Surrogate-model predictions for materials that may not exist:

When Zn_{Na} in tetragonal NaPZn (space group #129) is calculated with ML-DFT-HSE06 (remark: further charges may be stable), the (0/-1) defect level above the top of the valence band is 1.07 eV.
We ran ML-DFT-HSE06 on interstitial As in Cu6As4S9 (space group P1) (remark: further charges may be stable) and found that its (0/-1) defect level above the top of the valence band is 0.35 eV.
When N_{O} in monoclinic Ba2GeO4 (space group #14) is calculated with ML-r2SCAN with HSE06 band edges (remark: further charges may be stable), the (0/-1) defect level above the top of the valence band is 2.70 eV.
We ran ML-r2SCAN with HSE06 band edges on V_{Cd} in rhombohedral AsCdKO4 (space group #148) (remark: further charges may be stable) and found that its (0/-1) defect level above the top of the valence band is 1.42 eV.
When H_{i} in trigonal P2Pd3S8 (space group #164) is calculated with ML-DFT-HSE06 (remark: further charges may be stable), the (0/-1) defect level above the top of the valence band is 2.07 eV.
When As on S's site in Mo2SeS3 (space group P3m1) is calculated with ML-r2SCAN+rVV10 with HSE06 band edges (remark: further charges may be stable), the (0/-1) defect level above the top of the valence band is 0.06 eV.
When Au replacing N in SnZnN2 (space group I-42d, #122) is calculated with ML-DFT-HSE06 (remark: further charges may be stable), the (0/-1) defect level above the top of the valence band is 1.37 eV.
When Mg_{N} in monoclinic Mg5N5Np (space group #12) is calculated with ML-DFT-HSE06 (remark: further charges may be stable), the (0/-1) defect level above the top of the valence band is 1.49 eV.